# Machine-learning estimates for real and hypothetical materials (not simulated directly)

crystal; space group; theory; resistivity times mean free path [×10⁻¹⁶ Ω m²]
Ca2Ga3Y; Pmm2, no. 25; ML-r2SCAN; 19.7
SrCaAl; P4/nmm; ML-r2SCAN; 26.7
TaNi8PtRh2; I-4m2; ML-r2SCAN; 12.0
Nb4RhTa5; P4/mmm, no. 123; ML-r2SCAN; 7.2
Cu5LaMg7; Imm2, no. 44; ML-r2SCAN; 16.9
Al2Cu3Fe; P4/mmm, no. 123; ML-r2SCAN; 12.3
Al9Cu11LaNb6Si; P-421m, no. 113; ML-r2SCAN; 32.3
AgBiScY; F-43m, no. 216; ML-r2SCAN; 22.5
Y24Zn4Sn7Ge; P-62m; ML-r2SCAN; 55.4
Mn4P2Sr; P42/mnm, no. 136; ML-r2SCAN; 35.3
Cu3Hf2In2Ti4; R3m, no. 160; ML-r2SCAN; 39.5
Ag3IrY4; Pmm2, no. 25; ML-r2SCAN; 18.5